Machine-learning estimates, not calculations

Within estimated HSE06, the 1NN complex of a single Sn atom replacing Ge with the F_i defect in diamond-cubic Ge (space group Fd-3m) is found to have an energy lowering upon pairing, Sn_Ge(0) + F_i(+1) → Sn_Ge–F_i(+1) of -0.02 eV. Within ML-HSE06, a complex of a P atom occupying an Al site and substitutional Zr on the Al sublattice in w-AlN (remark: shallow levels aren't counted) is found to have a transition level above valence band (+1/0) of 4.29 eV.